Output of a DFT surrogate for possibly hypothetical materials

ML-hybrid DFT (HSE06) run on orthorhombic Mg2MoO4 (space group Pbam, #55) finished: ε_s = 15
ML-r2SCAN+U and HSE06 run on triclinic HfMn7Zn8O24 (space group P-1, #2) finished: ε_s = 19
ML-DFT (r2SCAN) run on tetragonal WSeS (space group I-4, #82) finished: ε_s = 12
ML-DFT (r2SCAN) run on Ca8Ga6Co6O29 (space group C2/m) finished: ε_s = 21
ML-DFT (r2SCAN) run on monoclinic CaBeZnSe3 (space group P2_1/c, #14) finished: ε_s = 12
ML-PBEsol+U run on rhombohedral CsRhCl6 (space group R-3, #148) finished: ε_s = 8
ML-HSEsol run on monoclinic Ba2Mg4GaCoO9 (space group P2/c, #13) finished: ε_s = 15
ML-r2SCAN and PBEsol+U run on tetragonal PuOCl (space group P4/nmm, #129) finished: ε_s = 18
ML-r2SCAN and r2SCAN+rVV10 run on triclinic Na2ZrAgSe3 (space group P1, #1) finished: ε_s = 18
ML-r2SCAN+U and HSE06 run on monoclinic Na2MgMn3O7 (space group C2/c, #15) finished: ε_s = 11
ML-r2SCAN and HSE06 run on monoclinic CaMgGaTaO6 (space group Pc, #7) finished: ε_s = 22
ML-DFT (r2SCAN) run on TmAgS2 (space group Pnma) finished: ε_s = 16
ML-DFT (r2SCAN) run on monoclinic CuLiS4 (space group P2/c, #13) finished: ε_s = 13
ML-r2SCAN+U and HSE06 run on LiYMgWO6 (space group P21) finished: ε_s = 17
ML-DFT (r2SCAN) run on hexagonal Mg3AsN (space group P6_3/mmc, #194) finished: ε_s = 27
ML-r2SCAN, with HSE06's ε∞ run on trigonal Ca6Mg3Te2O13 (space group P-3m1, #164) finished: ε_s = 16
ML-DFT (r2SCAN) run on monoclinic AgHgAlTe3 (space group Cm, #8) finished: ε_s = 14
ML-r2SCAN+U and HSE06 run on monoclinic Sr2CoWO6 (space group C2/m, #12) finished: ε_s = 21
ML-r2SCAN+rVV10 and HSE06 run on monoclinic HgN4H8F2 (space group C2/m, #12) finished: ε_s = 5.5
ML-r2SCANh run on triclinic Rb2H7P3O9 (space group P-1, #2) finished: ε_s = 5.2
ML-r2SCAN+rVV10 and HSE06 run on triclinic Lu2NBr3 (space group P-1, #2) finished: ε_s = 9
ML-r2SCAN and r2SCAN+rVV10 run on orthorhombic H2HgSI2 (space group Cmc2_1, #36) finished: ε_s = 10
ML-r2SCAN+U and HSE06 run on triclinic Mg9V2As5O22 (space group P-1, #2) finished: ε_s = 8
ML-DFT (r2SCAN) run on cubic CuAlCr4S8 (space group F-43m, #216) finished: ε_s = 11